Rb<sub>3</sub>PbCl<sub>5</sub> (110) in I4/mcm, from the bulk band edges | ML-r2SCAN+rVV10 | ionization energy: 6.15 eV
Sn2(OH)2Cl6·5H2O in C2/c, (100) surface, from the bulk band edges | ML-r2SCAN+rVV10 | ionization energy: 7.55 eV
Ra<sub>3</sub>AlO<sub>4</sub>F (100) in Pnma, from the bulk band edges | ML-r2SCAN meta-GGA | ionization energy: 4.38 eV
Sc2Cu3Te3P4O18 in P1, (100) surface, from the bulk band edges | ML-r2SCAN meta-GGA | ionization energy: 6.00 eV
SrAgAsO<sub>4</sub> (301) in P2<sub>1</sub>/m, from the bulk band edges | ML-HSE06 hybrid DFT | ionization energy: 6.99 eV
Tl<sub>2</sub>CaSe<sub>2</sub> (100) in Ibam, from the bulk band edges | ML-HSE06 hybrid DFT | ionization energy: 4.49 eV
ordered BeSnSb<sub>1.5</sub>As<sub>0.5</sub> (100) in C2, from the bulk band edges | ML-HSE06 hybrid DFT | ionization energy: 4.84 eV
CeZrV<sub>2</sub>O<sub>6</sub> (10-11) in R3, from the bulk band edges | ML-r2SCAN+U | ionization energy: 3.19 eV
K<sub>5</sub>GeP<sub>3</sub> (100) in Pnma, from the bulk band edges | ML-HSE06 hybrid DFT | ionization energy: 2.50 eV
lithium antimonate (100) in C2/c, from the bulk band edges | ML-r2SCAN meta-GGA | ionization energy: 6.63 eV
Sr5Sb5AsO17 in Pnma, (100) surface, from the bulk band edges | ML-r2SCAN meta-GGA | ionization energy: 5.38 eV
BaCu<sub>3</sub>NbO<sub>5</sub> (001) in P-1, from the bulk band edges | ML-HSE06 hybrid DFT | ionization energy: 3.55 eV
Cu2InAlSe4 in I-42m, (103) surface, from the bulk band edges | ML-r2SCAN meta-GGA | ionization energy: 5.03 eV
Sr<sub>2</sub>BeAsP (130) in Cmc2<sub>1</sub>, from the bulk band edges | ML-r2SCAN+rVV10 | ionization energy: 3.30 eV
Y<sub>2</sub>TiWO<sub>8</sub> (001) in C2, from the bulk band edges | ML-HSE06 hybrid DFT | ionization energy: 8.49 eV
Hf<sub>2</sub>Ti<sub>2</sub>V<sub>2</sub>O<sub>13</sub> (100) in Cmm2, from the bulk band edges | ML-HSE06 hybrid DFT | ionization energy: 8.44 eV